Estimated by a model fitted to DFT

3C-SiC in F-43m, nitrogen replacing a carbon atom beside cobalt on the silicon site by surrogate HSE06 (remark: shallow levels aren't counted) => CBM-referenced depth of ε(+2/+1) 2.21 eV